## Pd2SnS12 [P1]
ML-DFT-r2SCAN results
polaron-renormalized hole effective mass: 2.2 m0